monoclinic Nd₃TaO₇ (C2) / ML-DD-r2SCANH with spin-orbit coupling (remark: 4f levels left out) / estimated band gap: 6.10 eV
tetragonal Ba₄Cd₄Sb₅I (I4̄) / ML-HSE06 / estimated band gap: 1.00 eV
cubic MgTiRhPd (F4̄3m) / ML-HSE06 / estimated band gap: 0.00 eV
triclinic Al₇Ti(BF₄)₈ (P1) / ML-HSE06 / estimated band gap: 2.68 eV
rhombohedral Sr₄Ca₂B₃C₉O₁₅N₉ (R3) / ML-HSE06 / estimated band gap: 6.05 eV
triclinic Ba₄Sr₈Cu₃Hg₃O₁₈ (P1̄) / ML-HSE06 / estimated band gap: 3.14 eV
Bi4In2S9 (P-3c1) / ML-HSE06 / estimated band gap: 1.32 eV
cubic Zn₃BN₃ (P2₁3) / ML-HSE06 / estimated band gap: 2.28 eV
TiO(CO3) (P-1) / ML-HSE06 / estimated band gap: 4.18 eV
tetragonal LaPS (I4̄2m) / ML-HSE06 / estimated band gap: 0.62 eV
Ac2CdMnO6 (P-1) / ML-HSE06 / estimated band gap: 3.23 eV
Zn3Be2O5 (C2) / ML-HSE06 / estimated band gap: 4.00 eV
tetragonal GeSi₉ (P4̄) / ML-HSE06 / estimated band gap: 1.10 eV
monoclinic SnTcO₄F (C2/m) / ML-HSE06 / estimated band gap: 1.85 eV
orthorhombic Hf₃NiO (Cmcm) / ML-HSE06 / estimated band gap: 0.00 eV
Sc6Mg2O (P-3m1) / ML-GW (G0W0@HSE06) / estimated band gap: 0.22 eV